Estimated by a model fitted to DFT

## film of FeB-type ZrGe(001) on bcc Cr(110)
estimated r2SCAN+rVV10 results
work of separation: 2.9 J/m²

## P4/mmm MnPt(110) on Pm-3m PbTiO3(110)
estimated r2SCAN+rVV10 results
remark: this method failed a lab check: work of separation
work of separation: 1.71 J/m²

## film of rock-salt GdSb(100) on orthorhombic Cs<sub>2</sub>P<sub>3</sub>(111)
estimated r2SCAN+rVV10 results
remark: this method failed a lab check: work of separation
work of separation: 0.57 J/m²

## Pm-3m LaZn(100) on I4/mmm La2BiO2(103)
estimated r2SCAN+rVV10 results
work of separation: 1.47 J/m²

## Fd-3m ZrW2(111) on Fm-3m Cu(110)
estimated r2SCAN+rVV10 results
work of separation: 4.15 J/m²

## film of tetragonal ZrO<sub>2</sub>(100) on cubic BeS(100)
estimated r2SCAN+rVV10 results
work of separation: 1.51 J/m²

## film of tetragonal Hf<sub>2</sub>Ge(112) on fcc Cu(111)
estimated r2SCAN+rVV10 results
work of separation: 3.33 J/m²

## film of β-Ta<sub>2</sub>N(0001) on bcc Mo(100)
estimated r2SCAN+rVV10 results
work of separation: 5.56 J/m²

## film of tetragonal AlGaAs<sub>2</sub>(100) [zincblende (110)] on cubic RbGeI<sub>3</sub>(110)
estimated r2SCAN+rVV10 results
work of separation: 0.33 J/m²

## Pnma Ni2Si(001) on Imma BaAg2(011)
estimated r2SCAN+rVV10 results
work of separation: 2.11 J/m²

## P4/nmm LaOF(001) on F-43m AlP(110)
estimated r2SCAN+rVV10 results
work of separation: 1.49 J/m²

## P63/mmc Cr2AlC(0001) on I4/mmm WSi2(101)
estimated r2SCAN+rVV10 results
work of separation: 4.66 J/m²

## film of rhombohedral PdCoO<sub>2</sub>(01-12) on rutile RuO<sub>2</sub>(100)
estimated r2SCAN+rVV10 results
work of separation: 1.69 J/m²

## film of α-MoB(001) on β-Zr<sub>2</sub>N<sub>2</sub>S(0001)
estimated r2SCAN+rVV10 results
remark: this method failed a lab check: work of separation
work of separation: 2.57 J/m²

## Fm-3m Ag(100) on I4/mmm Ca4As2O(101)
estimated r2SCAN+rVV10 results
remark: this method failed a lab check: work of separation
work of separation: 1.16 J/m²

## Pm-3m NbO(110) on Aea2 Si2CN4(100)
estimated r2SCAN+rVV10 results
remark: this method failed a lab check: work of separation
work of separation: 1.75 J/m²